Estimates, from a fitted model

# ML-estimated Debye temperature Θ_D [K]; ML-estimated coefficient of thermal conductivity [W/(m K)]; ML-estimated formation enthalpy [eV per atom]
ErCu4Os = 285, 13.8, -0.14
SrGe12Os4 = 316, 3.82, -0.19
ZrCS4 = 230, 3.47, -0.76
ScCsTe = 154, 1.12, -1.00
Dy6TaSi4C2 = 353, 4.79, -0.76
Ti5PGa2 (space group I4/mcm, #140) = 438, 6.0, -0.74
BeMgGe2P4 = 465, 20.1, -0.33
ZrInAg2 = 226, 32.5, -0.26
TlAsPbS4 = 159, 0.62, -0.30
Li2BaCo(PO4)2 = 457, 2.40, -2.66
Li4Si5O12 = 667, 4.73, -2.98
La3Ru = 146, 1.07, -0.26
NbPt2B2 (space group Cc, #9) = 282, 16.3, -0.49
Sb8S3 = 209, 1.09, -0.15
ZrBe13 (space group Fm-3c, #226) = 987, 55, -0.19
FePb2AuO4 = 201, 2.03, -1.11
BiCoO (space group P2_1/c, #14) = 220, 7.0, -0.70
Sr2CuSeO6 = 371, 2.45, -2.01
DySi3Pt (space group I4mm, #107) = 360, 19.8, -0.79
PdPtSb2 (space group P6_3/mmc, #194) = 199, 27.0, -0.54
Tb2Lu2CBr6Cl2 = 163, 0.90, -2.01
LaAlPd4 = 288, 25.1, -0.85
In7Fe4Au2 = 238, 10.6, -0.05
SrSi4 (space group Cmcm, #63) = 425, 15.7, -0.24